Machine-learning estimates, not calculations

Ni on Hf's site next to Sr on Hf's site in monoclinic HfO2 (P21/c) was studied in ML-HSE, where its pairing energy (energy released on pairing) for Ni_Hf⁰ + Sr_Hf⁻¹ ⇌ (Ni_Hf-Sr_Hf)⁻¹ equals 1.34 eV.